Properties predicted by machine learning for known or invented materials (not first-principles results)

ML-DFT-PBEsol run on hafnium thorium zirconium oxide (Hf3Th2Zr3O16) [P-1], (010) facet finished: E_surf = 1.22 J/m²
ML-DFT-r2SCAN run on Cs12PdTi3F28 [Immm], (114) surface finished: E_surf = 0.18 J/m²